- Li4TaV3O12 (space group #146): ML-r2SCAN mean linear CTE at 300 K 15 ppm/K